A fitted model's guesses for possibly hypothetical materials (not first-principles results).

With ML-r2SCAN+rVV10, we obtain for ZnFe2F8 (C2/m) a predicted band gap of 2.44 eV.